Calculated results with some random noise added

We ran approximate HSE06 on Mg on Si's site next to P on C's site in 4H-SiC [P63mc] and found that its +1/0 level, VBM-referenced is 0.1 eV.
We ran approximate r2SCAN on migration of interstitial Si in CaF2 [Fm-3m] (fluorite-type, charge 0) and found that its diffusion barrier (in all three dimensions) is 0.57 eV.
We ran approximate r2SCAN on the W interstitial, q = 0 in AlAs (zinc-blende) (remark: At the highest saddle the closed shell isn't the lowest electronic state; If the spin changes on the way, to 2 unpaired electrons, the barrier in r2SCAN could be as low as 2.65 eV) and found that its migration barrier (in all three dimensions) is 3.42 eV.
We ran approximate HSE06 on the Al_Ge substitutional defect directly beside the Bi_Ge substitutional defect in diamond-cubic Ge [Fd-3m] and found that its Fermi-level-dependent binding energy at the valence band's top is 0.43 eV.